Estimates, from a fitted model

For each compound: ML-estimated thermal conductivity [W/(cm K)]; ML-estimated highest optical phonon frequency [cm-1]; ML-estimated Debye temperature [K]
AlSiTe3 is 0.0124 537 190
ErCd3Sn3As7 is 0.0147 240 220
Gd6W8O33 is 0.0247 934 303
Mg2Ge0.62Si0.38 is 0.0390 279 507
Tl6Si3Mo2Se11S2 is 0.00423 571 148
Cd0.9Hg0.1Te is 0.0160 157 156
OsF4 is 0.0314 694 223
Ta6Au16B7 is 0.192 511 220
KYMo2O8 is 0.0306 928 321
K5Na2PrCl10 is 0.0080 254 216
Ba1.52Er0.001Cl1.48 is 0.251 136 183
Ca0.95Ba0.05Te is 0.0386 186 240
LiY0.99Er0.01F4 is 0.056 460 429
CsRb2I3 is 0.0095 80.8 111
K2BiAgCl6 is 0.00422 280 169
Ca1.004Mg0.982Ti0.0099Mn0.003Te0.0011C2O6 is 0.060 1483 575